Estimates, from a fitted model

# ML-estimated E_g [eV]; ML-estimated static dielectric constant; ML-estimated Debye temperature Θ_D [K]; ML-estimated thermal conductivity [W/(cm K)]
Ge$_{0.67}$Sn$_{0.33}$S, 1.4 25 246 0.0100
YBrO, 5.8 12 261 0.0388
potassium silver telluride KAgTe, 1.5 11 172 0.0103
lithium aluminum fluoride Li$_{2}$Al$_{2}$F$_{6}$, 6.0 9 425 0.0352
rubidium bismuth chloride Rb$_{2}$BiCl$_{6}$, 2.8 9 145 0.00485
Dy$_{4}$Si$_{3}$Te$_{12}$ (P2$_{1}$/c), 0.9 14 174 0.0088
sodium beryllium phosphide Na$_{3}$Be$_{9}$P$_{7}$, 1.8 13 553 0.095
Rb$_{2}$TeI$_{0.08}$Cl$_{5.92}$, 2.4 8 158 0.0056
cerium cadmium arsenide CeCd$_{3}$As$_{3}$, 0.39 25 221 0.0188
barium palladium praseodymium sulfide BaPdPr$_{2}$S$_{5}$, 1.5 21 264 0.0118
SiSnSe3, 1.9 16 178 0.0116
aluminum barium selenide Al$_{14}$Ba$_{5}$Se$_{26}$, 3.7 10 231 0.0098
LiBaAgSnS4, 2.2 11 230 0.0083
strontium selenide Sr$_{3}$Se$_{4}$, 1.9 13 226 0.0122
CeSbS3, 1.3 27 249 0.0078
Sr0.99Hg0.01Se, 3.9 10 256 0.061